Surrogate-model predictions

- P4mm BaTiO3(100) on Pnma SrZrO3(010): estimated r2SCAN+rVV10 interface separation energy 3.06 J/m^2
- CsCl-type HoMg(110)/L12 ScRh3(111): estimated r2SCAN+rVV10 interface separation energy 3.38 J/m^2
- cubic MgAu(111)/hexagonal YSi2(11-20): estimated r2SCAN+rVV10 interface separation energy 1.74 J/m^2
- orthorhombic CdP2(100)/orthorhombic ZnAs(100): estimated r2SCAN+rVV10 interface separation energy 0.77 J/m^2
- orthorhombic BaPd(111)/tetragonal WB(001): estimated r2SCAN+rVV10 interface separation energy 2.05 J/m^2
- tetragonal Sn(110)/TaN(10-11) [P-6m2]: estimated r2SCAN+rVV10 interface separation energy 3 J/m^2
- Pm-3m ScPt(110) on P42/mnm MgH2(110): estimated r2SCAN+rVV10 (remark: this method failed a lab check: work of separation) interface separation energy 1.51 J/m^2
- body-centered cubic V(110)/orthorhombic CaTiO3(010): estimated r2SCAN+rVV10 (remark: this method failed a lab check: work of separation) interface separation energy 2.99 J/m^2
- P4/nmm NdOCl(001) on Cmc21 SrBi2Ta2O9(100): estimated r2SCAN+rVV10 interface separation energy 0.8 J/m^2
- P6/mmm YSi2(11-20) on P4132 Ta3Al2C(110): estimated r2SCAN+rVV10 interface separation energy 2.87 J/m^2
- Be(0001)/TiAl-terminated Ti3AlC(111): estimated r2SCAN+rVV10 (remark: this method has passed no lab check, and failed one on pairs that react) work of interfacial separation per unit area 3.79 J/m^2
- B2 NdCd(110)/chalcopyrite CaGeN2(110): estimated r2SCAN+rVV10 (remark: this method failed a lab check: work of separation) interface separation energy 1.95 J/m^2
- orthorhombic Y3Ge5(011)/tetragonal MnGa(001): estimated r2SCAN+rVV10 interface separation energy 2.64 J/m^2
- hexagonal Cd(10-10)/zircon-type NbBO4(100): estimated r2SCAN+rVV10 (remark: this method failed a lab check: work of separation) interface separation energy 0.81 J/m^2
- tetragonal Hf3Si2(110)/monoclinic NbSe3(001): estimated r2SCAN+rVV10 interface separation energy 4.06 J/m^2
- I4/mmm In(110) on P213 RhSi(100): estimated r2SCAN+rVV10 interface separation energy 1.78 J/m^2
- Pm-3m ZrRu(110) on P63/mmc Dy(0001): estimated r2SCAN+rVV10 interface separation energy 3.21 J/m^2
- tetragonal AgInSe2(101)/rhombohedral CuInO2(01-12): estimated r2SCAN+rVV10 interface separation energy 0.66 J/m^2
- Co(0001)/α-silicon nitride-structured Si3N4(10−10): estimated r2SCAN+rVV10 (remark: this method failed its lab check) work of interfacial separation per unit area 2.48 J/m^2
- orthorhombic Ag2GeS3(010)/orthorhombic Ca2SnO4(010): estimated r2SCAN+rVV10 interface separation energy 1.14 J/m^2
- tetragonal WB(112)/CsCl-type TbMg(100): estimated r2SCAN+rVV10 interface separation energy 3.46 J/m^2
- R-3m Bi4Se3(0001) on P4/mbm Mo3B2(100): estimated r2SCAN+rVV10 interface separation energy 2.43 J/m^2
- tetragonal Ti4O5(101)/hexagonal TaS2(0001): estimated r2SCAN+rVV10 interface separation energy 2.58 J/m^2
- F-43m CdS(110) on P-4m2 AlInP2(100) [zincblende (110)]: estimated r2SCAN+rVV10 interface separation energy 1.79 J/m^2
- hexagonal AlB2(10-12)/rhombohedral NiS(11-20): estimated r2SCAN+rVV10 interface separation energy 1.92 J/m^2
- tetragonal MnIr(101)/orthorhombic TiGe2(111): estimated r2SCAN+rVV10 interface separation energy 2.98 J/m^2
- cubic AuZn(110)/rhombohedral ZnPtF6(01-12): estimated r2SCAN+rVV10 (remark: this method failed a lab check: work of separation) interface separation energy 0.87 J/m^2
- L12 VRh3(111)/cubic Cs2GeF6(111): estimated r2SCAN+rVV10 (remark: this method failed a lab check: work of separation) interface separation energy 0.35 J/m^2
- Pm-3m LaCd(100) on Fd-3m YRh2(100): estimated r2SCAN+rVV10 interface separation energy 3.46 J/m^2
- tetragonal Pb2ZrTiO6(110) [perovskite (100)]/cubic InP(100): estimated r2SCAN+rVV10 interface separation energy 1.27 J/m^2
- W5Si3-type V5Si3(101)/orthorhombic Ag2GeO3(010): estimated r2SCAN+rVV10 (remark: this method failed a lab check: work of separation) interface separation energy 3.43 J/m^2
- C49 HfGe2(010)/cubic CaO(100): estimated r2SCAN+rVV10 (remark: this method failed a lab check: work of separation) interface separation energy 0.87 J/m^2